ML-r2SCAN+U and HSE06 predicts that α-terbium metaborate has a below-bandgap Fresnel reflectance of 0.07.
ML-r2SCAN gives tetragonal Ag1 Ga4 Tb5 (P4/mmm) an ε2 at 0.75 eV excluding the intraband (Drude) term of 31.
ML-r2SCAN gives rhombohedral Ca1 O4 Sc2 (R3m) a Poisson's coefficient ν of 0.32.
ML-r2SCAN predicts that Rh3Pd2Ga3 (Immm) has an E-modulus of 159 GPa.
ML-r2SCAN gives rhombohedral Gd3 Ni15 Pt1 Ti5 (R-3m) a solar-weighted absorptance of an optically thick sample of 38 %.
ML-r2SCAN predicts that orthorhombic H1 Na1 O5 Si2 (Pnma) has a hole effective mass along the c axis of 11 m₀.
ML-r2SCAN+SOC predicts that Sr8HfZr4Si3O24 (P3m1) has a SOC-induced conduction-band spin splitting of 0 meV.
ML-r2SCAN gives tetragonal Nb14 Ti1 Zn1 (P4/mmm) an avg. Im ε_inter for λ from 800 to 2500 nm of 57.